Surrogate-model predictions for materials that may not exist (not first-principles results):

Q: What does an ML model of the study of adsorption in HSE06+D4 (starting from r²SCAN's structures) give for the IrMoSi(20$\bar{1}$) surface (C2)?
A: The H adsorption energy (HSE06+D4) is -0.89 eV.

Task: estimate the ML-r²SCAN result for the Ti$_{2}$GeAs$_{3}$(112) surface (P$\bar{4}$m2).
Answer: O adsorption energy (r2SCAN) -0.98 eV

Q: What does ML-r²SCAN give for the GaRu(110) surface (Pm$\bar{3}$m)?
A: The H adsorption energy (r2SCAN) is -0.60 eV.

Task: estimate the ML-r²SCAN result for the MnAg$_{2}$TeO$_{6}$(10$\bar{1}$2) surface (P6$_{3}$22).
Answer: O adsorption energy (r2SCAN) 2.39 eV

Q: What does ML-r²SCAN give for the (102) surface of Y6RhTe2 (Pnma)?
A: The F adsorption energy (r2SCAN) is -3.52 eV.

Q: What does ML-r²SCAN give for the (11-2) surface of AlTiNS2 (Cm)?
A: The O adsorption energy (r2SCAN) is 0.70 eV.

Task: estimate the ML-RPBE result for the magnesium pyrovanadate(111) surface (C2/m).
Answer: N adsorption energy (RPBE) 2.42 eV

Q: What does ML-RPBE give for the FeLaGe$_{2}$(131) surface (Cmcm)?
A: The N adsorption energy (RPBE) is -0.04 eV.